Rb4As2S6 (P21/c) | ML-r2SCAN+rVV10 | density of states effective mass for electrons 3.0 mₑ
Mg₃BN₃ (P4/mmm) | ML-r2SCAN | density of states effective mass for electrons 0.31 mₑ
Na₃GaH₆ (P4̄3m) | ML-r2SCAN | density of states effective mass for electrons 0.62 mₑ
Fr2EuP4O12 (I-4) | ML-r2SCAN | density of states effective mass for electrons 0.33 mₑ
Gd₂Si₄CN₆ (P2₁/c) | ML-r2SCAN | density of states effective mass for electrons 16.3 mₑ
Y₂O₂Se (Fddd) | ML-r2SCAN | density of states effective mass for electrons 0.85 mₑ
Ba₃Mg₂Nb₇Ga₃O₂₇ (P2₁) | ML-r2SCAN | density of states effective mass for electrons 2.39 mₑ
Li2SrPuCl8 (P-1) | ML-r2SCAN+rVV10 | density of states effective mass for electrons 11.9 mₑ
HgCl₂ (Ibam) | ML-r2SCAN+rVV10 | density of states effective mass for electrons 0.45 mₑ
Cs2KP (P63/mmc) | ML-r2SCAN+rVV10 | density of states effective mass for electrons 0.234 mₑ
C₄H₁₀Cl₃N₂O₂U (P1̄) | ML-r2SCAN+rVV10 | density of states effective mass for electrons 16.9 mₑ
La2O2Po (P63/mmc) | ML-r2SCAN | density of states effective mass for electrons 1.76 mₑ
RaTi2O5 (C2) | ML-r2SCAN | density of states effective mass for electrons 1.45 mₑ
ScAuTeS (Pbcm) | ML-r2SCAN+rVV10 | density of states effective mass for electrons 1.25 mₑ
NiMn(PO₄)₂ (P3̄) | ML-r2SCAN+U | density of states effective mass for electrons 11.7 mₑ
C₁₆H₂₀CoIn₁₄ (P1̄) | ML-r2SCAN+rVV10 | density of states effective mass for electrons 1.57 mₑ